* HgNb₂O₆ (space group #2): ML-HSE06, on the structure from r²SCAN+rVV10 ε_∞ (HSE06) 4.82
* junction between β-(In₀.₂₅Ga₀.₇₅)₂O₃ and β-Al₀.₂₅In₀.₂₅Ga₁.₅O₃ grown on β-Ga₂O₃(010): an ML model of a dielectric-dependent hybrid+SOC (remark: this method failed a lab check) valence band lineup (β-In₀.₅Ga₁.₅O₃ measured from β-Al₀.₂₅In₀.₂₅Ga₁.₅O₃) 0.03 eV
* junction between Si₀.₀₆₂₅Ge₀.₈₄₃₇₅Sn₀.₀₉₃₇₅ and GaAs₀.₇₅P₀.₁₂₅Sb₀.₁₂₅ grown on GaAs(001): ML-HSE06+SOC (remark: this method failed a lab check) valence band lineup (Si₀.₀₆₂₅Ge₀.₈₄₃₇₅Sn₀.₀₉₃₇₅ measured from GaAs₀.₇₅P₀.₁₂₅Sb₀.₁₂₅) 0.56 eV
* Hf₃LaP₄ (space group #166): ML-r²SCAN, quasi-harmonic to first order mean linear thermal expansion coefficient at 300 K from r2SCAN 8.2 ppm/°C
* Sc2CF2 (space group P-3m1), Ca on C's site, in the growth that favours it most: ML-r²SCAN+rVV10 with HSE06 band edges (remark: further charges may be stable) formation energy with the Fermi level at midgap 3.71 eV
* As₁₆S₁₇ (space group #1), vacancy on the S sublattice: ML-DD-RSH-CAM (remark: further charges may be stable) (-/0) level relative to the valence band maximum 2.41 eV
* LaPt2 on ZnO(0001): ML-r2SCAN γ_int -2.08 J/m²
* Cs₃H₉Ir₂ (space group #194): ML-r2SCAN compression modulus 15.4 GPa
* junction between HgMgTe (Hg content 56.25%) and Cd₀.₃₁₂₅Mg₀.₆₈₇₅S₀.₁₈₇₅Te₀.₈₁₂₅ grown on CdTe(001): ML-HSE06+SOC (remark: this method failed a lab check) conduction band lineup (Cd₀.₃₁₂₅Mg₀.₆₈₇₅S₀.₁₈₇₅Te₀.₈₁₂₅ measured from Hg₀.₅₆₂₅Mg₀.₄₃₇₅Te) 0.73 eV
* HgMg4Se5 (space group R3m): ML-r²SCAN+rVV10 r2SCAN-BTE orientationally averaged lattice thermal conductivity at 300 K in the isotopically pure limit 3.6 W/(m·K)
* N₃TaZr (space group #62), Er on the Zr site: an ML model of the study of a defect (r²SCAN, against HSE06's band edges) (remark: further charges may be stable) ΔH_f of the defect at E_F = E_VBM + E_g/2 in its most favorable growth limit 1.27 eV
* double perovskite GeLa₂MgO₆, Li on the Mg site: ML-HSE06 (remark: further charges may be stable) (-/0) level relative to the valence band maximum 0.51 eV